Machine-learning estimates, not calculations

{"compound": "Mo(110) on RuB2(210) (ruthenium diboride structure)", "method": "ML-estimated r²SCAN+rVV10", "remark": "this method has passed no lab check, and failed one on pairs that react", "work of separation [J/m²]": 4.55}
{"compound": "iron(111) grown on titanium(0001)", "method": "ML-estimated r²SCAN+rVV10", "work of separation [J/m²]": 5.25}
{"compound": "PdCoO2(0001) grown on TiRe(111)", "method": "ML-estimated r²SCAN+rVV10", "work of separation [J/m²]": 5.4}
{"compound": "Pm-3n V3Sb(110) on P213 RhSi(110)", "method": "ML-estimated r²SCAN+rVV10", "work of separation [J/m²]": 5.21}
{"compound": "HfIr3(100) grown on Pt3Si(110)", "method": "ML-estimated r²SCAN+rVV10", "work of separation [J/m²]": 4.95}
{"compound": "Zr2InN(0001) grown on Ta3B2(110)", "method": "ML-estimated r²SCAN+rVV10", "work of separation [J/m²]": 4.93}
{"compound": "lanthanum(111) on top of baddeleyite-type zirconia(−111)", "method": "ML-estimated r²SCAN+rVV10", "remark": "this method failed a lab check: a work of adhesion's change between two substrates", "work of separation [J/m²]": 1.54}
{"compound": "niobium carbide (100) grown on Ag2SiS3(001)", "method": "ML-estimated r²SCAN+rVV10", "remark": "this method failed a lab check: work of separation", "work of separation [J/m²]": 0.92}
{"compound": "platinum diselenide (0001) grown on Nb3B2(100)", "method": "ML-estimated r²SCAN+rVV10", "work of separation [J/m²]": 2.02}
{"compound": "Fm-3m LaH2(111) on F-43m ZnS(111)A", "method": "ML-estimated r²SCAN+rVV10", "remark": "this method failed a lab check: work of separation", "work of separation [J/m²]": 1.18}
{"compound": "P63mc BeO(11-20) on F-43m YNiBi(110)", "method": "ML-estimated r²SCAN+rVV10", "work of separation [J/m²]": 0.69}
{"compound": "P4/mmm FePt(101) on R-3m RbHoSe2(10-14)", "method": "ML-estimated r²SCAN+rVV10", "remark": "this method failed a lab check: work of separation", "work of separation [J/m²]": 1.31}
{"compound": "β-W(100) grown on Ti2AlN(0001)", "method": "ML-estimated r²SCAN+rVV10", "work of separation [J/m²]": 5.65}
{"compound": "platinum(100) grown on Ru5Si3(010)", "method": "ML-estimated r²SCAN+rVV10", "work of separation [J/m²]": 4.47}
{"compound": "niobium digermanide (10-10) grown on potassium tantalate (110)", "method": "ML-estimated r²SCAN+rVV10", "remark": "this method failed a lab check: work of separation", "work of separation [J/m²]": 1.63}
{"compound": "I41/amd TiO2(112) on R-3m NaTmS2(10-14)", "method": "ML-estimated r²SCAN+rVV10", "work of separation [J/m²]": 0.86}
{"compound": "Fm-3m Ni(100) on Pnma TiSi(210)", "method": "ML-estimated r²SCAN+rVV10", "work of separation [J/m²]": 4.57}
{"compound": "La2BiO2(103) grown on titanium trialuminide (001)", "method": "ML-estimated r²SCAN+rVV10", "work of separation [J/m²]": 1.84}
{"compound": "Pd3B(001) grown on zinc diarsenide (100)", "method": "ML-estimated r²SCAN+rVV10", "remark": "this method failed a lab check: work of separation", "work of separation [J/m²]": 1.51}
{"compound": "I4/mmm TiGa3(001) on I-4 Cu2ZnSnS4(001)", "method": "ML-estimated r²SCAN+rVV10", "remark": "this method failed a lab check: work of separation", "work of separation [J/m²]": 2.07}
{"compound": "YAg(111) grown on zirconium diselenide (0001)", "method": "ML-estimated r²SCAN+rVV10", "remark": "this method failed a lab check: work of separation", "work of separation [J/m²]": 1.73}
{"compound": "MgAu(110) grown on zirconium tritelluride (10-1)", "method": "ML-estimated r²SCAN+rVV10", "work of separation [J/m²]": 1.1}
{"compound": "Ta(110) on TaSi2(0001) (C40 structure)", "method": "ML-estimated r²SCAN+rVV10", "remark": "this method has passed no lab check, and failed one on pairs that react", "work of separation [J/m²]": 5.26}
{"compound": "AlGaN2(100) [wurtzite (11-20)] grown on lutetium phosphate (110)", "method": "ML-estimated r²SCAN+rVV10", "work of separation [J/m²]": 1.18}